Machine-learning estimates for real and hypothetical materials (not first-principles results).

ML-r²SCAN+SOC gives Sr₅As₂P₆ [C2/m] a conduction-band spin splitting of 0 meV.
ML-r2SCAN predicts that a neutral vacant La site in lanthanum dioxymonocyanamide (La₂O₂(CN₂)) [P3̄m1] (La-rich limit) has an unrelaxed E_form of 15 eV.
ML-HSE06+SOC predicts that the GaSb/In₀.₃₇₅Al₀.₆₂₅P heterojunction, (001) orientation, at the in-plane lattice constant of In₀.₁₂₅Al₀.₈₇₅As has a predicted band gap of In₀.₃₇₅Al₀.₆₂₅P of 2.0 eV.
ML-r2SCAN predicts that LaPd3Pt2 [P6/mmm] has a cohesive energy including spin-orbit coupling of 5.1 eV/atom.
ML-r²SCAN+SOC gives FrYZn2Cl8 [R-3] a linear spin-splitting coefficient of the conduction band of 0.000 eV Å.
ML-r²SCAN+SOC predicts that TlHgPF₆ [Cm] has a conduction-band spin splitting of 20 meV.
ML-r2SCAN gives ZnGa₂SiAs₄ [C2] a hole polaron coupling constant (Froehlich alpha) of 0.14.
ML-r²SCAN shifted to the HSE06 gap gives Gd₂VO₄(SbO₄) [Cmm2] a linear absorption coefficient (direct transitions, 589 nm) of 0 per μm.
ML-r2SCAN gives SrMgVO4F [C2/c] a ΣI_IR of 4900 km/mol.
ML-r2SCAN gives the Ba₂H₃I (101̄1) surface [P3̄m1] a direction-averaged surface stress (tensile positive) of 0.1 N/m.
ML-r2SCAN gives Si₂Pd₃Au [P4mm] a minimum unscreened plasma energy over polarizations of 4.6 eV.
ML-r²SCAN+rVV10 gives Ge₃F₈ [P2₁/c] a width of the widest forbidden frequency range between phonon bands of 31 cm-1.
ML-r2SCAN gives BaSrIr₂ [Amm2] a v_F,rms of 4.3 ×10⁵ m/s.
ML-r²SCAN shifted to the HSE06 gap predicts that rubidium magnesium phosphate (RbMgPO₄) [P2₁/m] has a direct absorption onset at α = 10 μm⁻¹ of 8.6 eV.
ML-r2SCAN gives PtMg₂Zn₂ [Cmmm] a ħω_p,min of 6.3 eV.
ML-r²SCAN+rVV10 gives Ag₂PtSiO₅ [P2₁/c] a predicted minimum vertical gap between the valence and conduction bands of 1.0 eV.
ML-r2SCAN predicts that YPd₂Si [Pnma] has an unscreened Drude plasma energy of 2.5 eV.
ML-r²SCAN+rVV10 gives Rb₉Na₃Mg₃Tl₂Cl₂₄ [P3] a hole DOS effective mass of 12 m_0.
ML-r2SCAN predicts that TaW2 [P-3m1] has an ε″ (interband, 0.5 eV) of 36.
ML-r²SCAN with HSE06 band edges predicts that Ti at the Nb position in niobium pentoxide (Nb₂O₅) [C2/m] (at the allowed chemical potentials that minimize its formation energy) (remark: further charges may be stable) has an energy of formation for net charge -1 with the electron chemical potential at the VBM of 2.2 eV.
ML-r2SCAN gives NaCO2 [Cmcm] a wavenumber of the highest-lying longitudinal polar phonon of 1690 cm-1.
ML-r2SCAN predicts that SrCdPH [P6₃mc] has a vibrational free energy at 50 K of 60 meV per atom.
ML-r²SCAN+rVV10 gives Sr4PuSnTe4S4 [Cmmm] (at 300 K) a phonon frequency below which 90% of the heat is carried of 101 cm-1.
ML-r²SCAN and r²SCAN+rVV10 gives K₂NiN₂ [Cmcm] an electronic polarisability of 14 Å³ per formula unit.